| compound | symmetry | case | method | result |
|---|---|---|---|---|
| YCu2SnPd5Se8 | F-43m | (210) surface | ML-r2SCAN | E_surf 0.59 J/m^2 |
| Ac8SeSN4O4 | Pnma | - | ML-r2SCAN+rVV10 | formation enthalpy -2.50 eV/atom |